Neural-network predictions (not simulated directly)

Formula, Symmetry, System, Method, Surface energy [J/m2]
RbNaS2O7, P-1, (1-10) surface, ML-r2SCAN meta-GGA, 0.20
Ba3Pt4Bi4 intermetallic, Immm, (015)-oriented surface, ML-r2SCAN meta-GGA, 0.54
InAu intermetallic, Pm-3m, (110)-oriented surface, ML-r²SCAN+rVV10, 0.65
Y2Mg3P4 (yttrium magnesium phosphide), P2/m, (001)-oriented surface, ML-r2SCAN meta-GGA, 0.74
ZnAl2Br8 (zinc aluminum bromide), R-3m, (0001)-oriented surface, ML-r²SCAN+rVV10, 0.09
PF5, P63/mmc, (10-10)-oriented surface, ML-r²SCAN+rVV10, 0.10
Hf3MnO, Cmcm, (001) surface, ML-r²SCAN+rVV10, 2.22
Sc5HfN5, C2/m, (31-2) surface, ML-r²SCAN+rVV10, 1.63
Mo3Hg3Ge2As, C2, (110) surface, ML-r²SCAN+rVV10, 1.03
CaMnAs2 (calcium manganese arsenide), P4/nmm, (001)-oriented surface, ML-r2SCAN meta-GGA, 0.89
Mg5In4 intermetallic, I4/mmm, (116)-oriented surface, ML-r2SCAN meta-GGA, 0.57
LiGdAg2Sb2 (lithium gadolinium silver antimonide), P-1, (10-1)-oriented surface, ML-r2SCAN meta-GGA, 0.62
PtRuAg8F24 (platinum ruthenium silver fluoride), R3m, (11-20)-oriented surface, ML-r²SCAN+rVV10, 0.40
Na2Sr2Cu3Sb3S10, P-1, (001)-oriented surface, ML-r2SCAN meta-GGA, 0.30
LiNbTe2, P63/mmc, (10-10) surface, ML-r²SCAN+rVV10, 0.79
PbMg7Zn8S16 (lead magnesium zinc sulfide), P1, (10-2)-oriented surface, ML-r2SCAN meta-GGA, 0.50